Estimates for ideal, clean interfaces

| compound | functional | remark | interfacial work of separation [J m⁻²] |
|---|---|---|---|
| P4$_{2}$/mnm IrO$_{2}$(110) on top of P4$_{2}$/mnm CoGa$_{3}$(001) | estimated r²SCAN+rVV10 | - | 2.91 |
| Pm-3m NdCd(110) on I-42d AgAlS2(110) | estimated r²SCAN+rVV10 | this method failed a lab check: work of separation | 1.51 |